This document contains no calculations or measurements, only machine-learned estimates of what each named method would give. Some random noise has been added.

In the estimated HSE06 description of interstitial F and a substitutional Ca atom on neighbouring sites in Si, the pair stabilization energy (energy saved by combining two neutral defects into a neutral complex) is 2.36 eV.
Checked the estimated HSE06 neutral-pair binding energy (positive when the pair is more stable than its separate neutral parts) for a pair of adjacent defects in Si (Fd-3m) comprising Sc at a site normally held by Si and Co at a site normally held by Si and got 1.7 eV.
Density functional theory with estimated HSE06 puts the neutral-pair binding energy for the 1NN complex of Nb substituting for Si with substitutional O in Si at 2.27 eV.
With the estimated HSE06 functional, the binding energy (energy released when two neutral defects form a neutral pair) for SiGe (F-43m) containing Ba at a site normally held by Si and Au on the Ge sublattice as nearest neighbours works out to 1.7 eV.
For a system consisting of the 1NN complex of a single Ti interstitial with the Sn-on-Ge substitution in Ge (Fd-3m), the estimated HSE06 pair stabilization energy (energy saved by combining two neutral defects into a neutral complex) is 0.7 eV.
Going by estimated HSE06, the incremental binding energy (separate cluster and interstitial minus the combined complex, all neutral) for the complex formed when Cu at an interstitial site joins the vacancy-centred BiV cluster in Si should be 3.49 eV.
Q: What is the estimated HSE06 pair binding energy (energy of the isolated neutral defects minus that of the neutral pair) for the 1NN complex of Mg at a site normally held by Si with Na on a host lattice site in Si (Fd-3m)? A: about 2.25 eV.
Question: For N occupying one Ge site in the first coordination shell of interstitial Mo in Ge (Fd-3m), what is the pairing energy (isolated neutral defects minus neutral pair, positive if bound) in estimated HSE06? Answer: 3.0 eV.
